Rough figures, taken from calculations and perturbed at random

hexagonal GaN, complex formed by a carbon-on-nitrogen substitution and a fluorine-on-nitrogen substitution by approximate HSE06 hybrid DFT => pairing energy (C(N)× + F(N)•• ⇌ (C(N)–F(N))••, positive = bound) 0.3 eV
ferroelectric orthorhombic HfO2, complex formed by a scandium-on-hafnium substitution and a titanium-on-hafnium substitution by approximate HSE06 hybrid DFT => (−/2−) defect level above the top of the valence band 4.41 eV
monoclinic ZrHfO4 (No. 7), complex formed by an aluminum-on-hafnium substitution and a strontium-on-hafnium substitution, an ordered alloy by approximate HSE06 hybrid DFT (remark: the host may rearrange around Al_Hf–Sr_Hf(-1)) => (−/3−) defect level below the bottom of the conduction band 3.95 eV
4H-SiC, complex formed by carbon on the silicon site and interstitial oxygen by approximate HSE06 hybrid DFT (remark: C_Si–O_i(+1) can rearrange into a lower defect; C_Si–O_i can rearrange into a lower defect) => pairing energy (C(Si)× + O(i)• ⇌ (C(Si)–O(i))•, positive = bound) 1.51 eV